Approximate values from a learned model for materials that may not exist (not calculations)

Calculations on Sn2Au3Ag intermetallic in P4mm, No. 99 with ML-r²SCAN yield an interband imaginary permittivity ε″ at 1.25 eV of 37.8.